Estimates from a network trained on simulations for real and hypothetical materials (not calculations)

compound, space group, system, theory, heat of solution ΔH_sol from the pure element [eV]
Cr, Im-3m, dilute Rh dopant, ML-r²SCAN, 0.2